A fitted model's guesses for possibly hypothetical materials.

Fm-3m Ag(110) on Fm-3m CsH(100) by ML-r²SCAN+rVV10 with HSE06 band edges (remark: this method failed a lab check) -> n-SBH 0.4 eV